Estimates for ideal, clean interfaces

surrogate r2SCAN+rVV10 predicts that the orthorhombic CoB(110)/rhombohedral LiPb(01-12) interface has a work of separation of 2.1 J m-2.
surrogate r2SCAN+rVV10 predicts that the cubic AcH<sub>2</sub>(111)/hexagonal SrPd<sub>5</sub>(0001) interface has a work of separation of 3.24 J m-2.
surrogate r2SCAN+rVV10 gives the tetragonal Nb<sub>5</sub>Si<sub>3</sub>(110)/tetragonal Ir<sub>3</sub>Si(001) interface a work of separation of 5.11 J m-2.
surrogate r2SCAN+rVV10 predicts that Pnnm CrB4(100) on Fm-3m Ar(110) (remark: this method failed a lab check: work of separation) has a work of separation of 0.21 J m-2.
surrogate r2SCAN+rVV10 predicts that the A15 Nb<sub>3</sub>Te(100)/hexagonal NiSb(10-10) interface has a work of separation of 2.61 J m-2.
surrogate r2SCAN+rVV10 gives the cubic YPt<sub>3</sub>(110)/tetragonal PbTiO<sub>3</sub>(100) interface (remark: this method failed a lab check: work of separation) a work of separation of 2.03 J m-2.
surrogate r2SCAN+rVV10 predicts that the hexagonal Dy(10-10)/C15 YPt<sub>2</sub>(111) interface has a work of separation of 3.5 J m-2.
surrogate r2SCAN+rVV10 predicts that the orthorhombic Co<sub>2</sub>Si(001)/cubic LaTe(100) interface has a work of separation of 2.13 J m-2.
surrogate r2SCAN+rVV10 gives an Ag(001) coating on Sn-terminated Ti<sub>2</sub>SnC(0001) (remark: this method has passed no lab check, and failed one on pairs that react) a work of separation of 1.85 J m-2.
surrogate r2SCAN+rVV10 predicts that the tetragonal TiAl<sub>3</sub>(101)/tetragonal MoSi<sub>2</sub>(101) interface has a work of separation of 3.28 J m-2.
surrogate r2SCAN+rVV10 predicts that the β′-NbRu(101)/TiO<sub>2</sub>(101) [I4<sub>1</sub>/amd] interface (remark: this method failed a lab check: work of separation) has a work of separation of 2.1 J m-2.
surrogate r2SCAN+rVV10 gives the cubic Ar(111)/wurtzite CuI(10-10) interface a work of separation of 0.13 J m-2.